Machine-learning estimates, not calculations

Crystal & Theory & Remark & Result \\
\hline
PbI₂ (0001) [4H polytype] grown on NaCl (110) & ML-predicted r2SCAN+rVV10 & - & separation work 0.21 J/m^2 \\
Bi₂O₂Se (103) grown on Rb₂Te (110) & ML-predicted r2SCAN+rVV10 & - & separation work 0.51 J/m^2 \\
Na (110) grown on SiO₂ (100) [P4₁2₁2] & ML-predicted r2SCAN+rVV10 & this method failed a lab check: work of separation & separation work 2.66 J/m^2 \\
ZnWO₄ (010) grown on PbCl₂ (001) & ML-predicted r2SCAN+rVV10 & - & separation work 0.4 J/m^2 \\
TiRu (110) grown on RbLaS₂ (0001) & ML-predicted r2SCAN+rVV10 & this method failed a lab check: work of separation & separation work 0.35 J/m^2 \\
TbMg (110) grown on MgCu₂ (100) & ML-predicted r2SCAN+rVV10 & - & separation work 2.37 J/m^2 \\
YP (100) grown on Pt (111) & ML-predicted r2SCAN+rVV10 & - & separation work 2.82 J/m^2 \\
Ca-ended CaTiO₃ (010)–Pt₃Sn (111) interface & ML-predicted r2SCAN+rVV10 & this method failed a lab check: a work of adhesion's change between two substrates & ideal work of separation (W_sep) 1.05 J/m^2 \\
CaHBr (001) grown on ZnSe (110) & ML-predicted r2SCAN+rVV10 & - & separation work 0.25 J/m^2 \\
R-3c Ga2O3(10-11) on Pnma Ca2Ge(001) & ML-predicted r2SCAN+rVV10 & - & separation work 2.11 J/m^2 \\
Ca-ended CaSnO₃ (010)–NiAl (110) interface & ML-predicted r2SCAN+rVV10 & this method failed a lab check: a work of adhesion's change between two substrates & ideal work of separation (W_sep) 1.1 J/m^2 \\
TaN (101̄0) [P6̄m2] grown on HoHg (110) & ML-predicted r2SCAN+rVV10 & - & separation work 2.45 J/m^2 \\
Fm-3m LaMg3(110) on Cmcm ZrSi2(021) & ML-predicted r2SCAN+rVV10 & - & separation work 2.44 J/m^2 \\
Mo-ended Mo₃Si (001)–CuZn (110) interface & ML-predicted r2SCAN+rVV10 & this method has passed no lab check, and failed one on pairs that react & ideal work of separation (W_sep) 3.09 J/m^2 \\
NbAu₂ (112̄0) grown on Ir (110) & ML-predicted r2SCAN+rVV10 & - & separation work 4.66 J/m^2 \\
Ag (110) grown on Cu₂HgSiTe₄ (103) & ML-predicted r2SCAN+rVV10 & this method failed a lab check: work of separation & separation work 1.16 J/m^2 \\
TiN (100) grown on TiAl (001) & ML-predicted r2SCAN+rVV10 & - & separation work 2.87 J/m^2 \\
Os (0001) grown on SrSb₂O₆ (101̄1) & ML-predicted r2SCAN+rVV10 & this method failed a lab check: work of separation & separation work 1.71 J/m^2 \\
YMg (111) grown on CrCl₃ (0001) & ML-predicted r2SCAN+rVV10 & this method failed a lab check: work of separation & separation work 0.82 J/m^2 \\
YSe (100) grown on NdS (100) & ML-predicted r2SCAN+rVV10 & - & separation work 1.39 J/m^2 \\
I4/mmm Na2HgO2(001) on Fm-3m Ar(100) & ML-predicted r2SCAN+rVV10 & - & separation work 0.08 J/m^2 \\
V₂O₅ (001)–Ag (001) interface & ML-predicted r2SCAN+rVV10 & this method failed a lab check: a work of adhesion's change between two substrates & ideal work of separation (W_sep) 0.85 J/m^2 \\
NbAs (103) grown on NbGa₃ (112) & ML-predicted r2SCAN+rVV10 & - & separation work 2.15 J/m^2 \\
NbPd₃ (001) grown on TaN (101̄0) [P6̄m2] & ML-predicted r2SCAN+rVV10 & - & separation work 3.25 J/m^2 \\
HoTl (111) grown on BaAg₂ (011) & ML-predicted r2SCAN+rVV10 & - & separation work 1.37 J/m^2 \\
Fm-3m Li2O(111) on R-3 NiTiO3(0001) & ML-predicted r2SCAN+rVV10 & - & separation work 1.68 J/m^2 \\
V₂C (110) grown on Lu₂O₃ (110) & ML-predicted r2SCAN+rVV10 & this method failed a lab check: work of separation & separation work 2.88 J/m^2 \\
Pm-3m LaPb3(111) on P-3m1 SrMg2Sb2(0001) & ML-predicted r2SCAN+rVV10 & this method failed a lab check: work of separation & separation work 0.8 J/m^2 \\
WO₂ (100)–Sc (0001) interface & ML-predicted r2SCAN+rVV10 & this method has passed no lab check, and failed one on pairs that react & ideal work of separation (W_sep) 3.31 J/m^2 \\
Cu₃TaTe₄ (110) grown on tetragonal BaTiO₃ (110) & ML-predicted r2SCAN+rVV10 & - & separation work 0.72 J/m^2 \\
I4/m Nb21S8(100) on P63/m Nb3Se4(11-20) & ML-predicted r2SCAN+rVV10 & - & separation work 1.84 J/m^2 \\
CoGe (100) grown on Ti (0001) & ML-predicted r2SCAN+rVV10 & - & separation work 4.44 J/m^2 \\